Surrogate-model predictions

formula & case & method & remark & (+/2+) charge transition level below the CBM [eV] \\
\hline
Si & Crᵢ-Crᵢ complex & estimated DFT-HSE06 & shallow levels aren't counted & 0.63 \\